CaBiS2Br (P4/nmm) by ML-r²SCAN+rVV10 shifted to the HSE06 gap → refractive index at 589 nm 3.53
Ge8Zn(BO3)6 (R-3) by ML-r²SCAN shifted to the HSE06 gap → refractive index at 589 nm 1.97
BaCo(PO4)2 (C2/m) by ML-r²SCAN+U shifted to the HSE06 gap → refractive index at 589 nm 2.43
La3NpTa4V2Cl3O20 (P-1) by ML-r²SCAN+U shifted to the HSE06 gap → refractive index at 589 nm 2.10